monoclinic Ni7Sb2O12 [#5] / ML-r2SCAN+U / distance to the next valence band of its spin: 0.04 eV
monoclinic Mg2Ti3FeAs4O16 [#14] / ML-r2SCAN+U / distance to the next valence band of its spin: 0.00 eV
trigonal BaMn2CdGe4Te8 [#163] / ML-r2SCAN+rVV10 / distance to the next valence band of its spin: 0.03 eV
monoclinic Ag2Co2B12O21 [#15] / ML-r2SCAN+U / distance to the next valence band of its spin: 0.00 eV
triclinic Ca16H12CoN2O4 [#1] / ML-r2SCAN+rVV10 / distance to the next valence band of its spin: 0.06 eV
Mn2Fe2TeIrO8 [P4122] / ML-r2SCAN+U / distance to the next valence band of its spin: 0.00 eV
tetragonal Li2MnHfO4 [#76] / ML-r2SCAN+U / distance to the next valence band of its spin: 0.00 eV
IrTaO4 [P21212] / ML-r2SCAN / distance to the next valence band of its spin: 0.01 eV